These calculated values have been blurred a little, so none is exact.

Based on approximate r2SCAN, the Eb for S_O^{0} + Si_Hf^{0} → (S_O-Si_Hf)^{0} (positive = bound) for S on O's site next to Si on Hf's site in monoclinic HfO2 (P21/c) (remark: a level of S_O–Si_Hf may be missing) is estimated at about 1.9 eV.
We consider Mg at the Zn position next to Li at the Zn position in InGaZnO4 (IGZO) (P2/m, monoclinic, ordered alloy), for which the approximate HSE06 Eb for Li_Zn^{1-} + Mg_Zn^{0} → (Li_Zn-Mg_Zn)^{1-} (positive = bound) is about 0.40 eV.
Density functional theory with approximate HSE06 puts the Eb for O_F^{1+} + O_F^{1+} → (O_F-O_F)^{2+} (positive = bound) for O at the F position next to O at the F position in cubic calcium fluoride (remark: the host may rearrange around O_F(+1)) at 3.82 eV.
Estimated Eb for P_Si^{1+} + v_Si^{3-} → (P_Si-v_Si)^{2-} (positive = bound) for a missing Si atom next to P at the Si position in β-silicon nitride (P6_3/m, hexagonal) (remark: the host may rearrange around P_Si–v_Si(-2); P_Si–v_Si can rearrange into a lower defect; v_Si can rearrange into a lower defect) (approximate PBE0): about 2.43 eV.
The approximate HSE06 value of the Eb for Fermi energy at mid-gap (positive = bound) for Lu at the Hf position next to In at the Hf position in monoclinic hafnium oxide is about -0.3 eV.
With exchange and correlation described by approximate HSE06, the Eb for Bi_Si^{1+} + v_Si^{2-} → (Bi_Si-v_Si)^{1-} (positive = bound) for a monovacancy next to a substitutional Bi dopant in c-silicon (remark: the host may rearrange around v_Si(-2)) is about 2.40 eV.
In the case of a missing O atom next to F at the O position in zircon-type hafnium silicate, the Eb for F_O^{1+} + v_O^{2+} → (F_O-v_O)^{3+} (positive = bound) from approximate HSE06 is 0.37 eV.
Property: Eb for Cl_Se^{1+} + v_W^{1-} → (Cl_Se-v_W)^{0} (positive = bound); system: Cl on Se's site next to a vacancy of W in 2H-WSe2 (P63/mmc); approximate HSE06 value: 1.52 eV.
For Sn at the Ga position next to Cu at the Ga position in zincblende gallium arsenide, we find the approximate r2SCAN Eb for Cu_Ga^{1-} + Sn_Ga^{1+} → (Cu_Ga-Sn_Ga)^{0} (positive = bound) to be about 0.31 eV.
Estimated Eb for v_O^{2-} + v_O^{1-} → (v_O-v_O)^{3-} (positive = bound) for a missing O atom next to a missing O atom in HfSiO4 (hafnium silicate) (I4_1/amd, tetragonal) (approximate HSE06): 0.14 eV.
Density functional theory with approximate r2SCAN puts the Eb for Zn_Al^{1-} + H_i^{1-} → (Zn_Al-H_i)^{2-} (positive = bound) for Zn on Al's site next to interstitial H in alpha-Al2O3 (R-3c) at about 0.02 eV.
The entry for a vacancy of O next to interstitial H in Si2N2O (Cmc21) records the approximate r2SCAN Eb for v_O^{1-} + H_i^{1-} → (v_O-H_i)^{2-} (positive = bound) as 0.4 eV.
With approximate HSE06, the Eb for Fermi energy at the conduction band edge (positive = bound) for Y on Ca's site next to interstitial F in CaF2 (Fm-3m) (remark: the host may rearrange around Y_Ca–F_i(-2); the host may rearrange around Y_Ca(-1)) is -0.2 eV.
